Surrogate-model predictions

With ML-predicted r²SCAN+rVV10, we obtain for VN(100) on top of NiMnSb(100) an ideal work of separation of 3.05 J m-2. With ML-predicted r²SCAN+rVV10, we obtain for In(001) on top of BPO4(100) (remark: this method failed a lab check: work of separation) an ideal work of separation of 0.27 J m-2. Calculations on rhombohedral CuAlO2(01-12) on top of K3Bi(10-10) with ML-predicted r²SCAN+rVV10 yield an ideal work of separation of 0.47 J m-2. With ML-predicted r²SCAN+rVV10, we obtain for Li(111) on top of CaI2(0001) (remark: this method failed a lab check: work of separation) an ideal work of separation of 0.24 J m-2.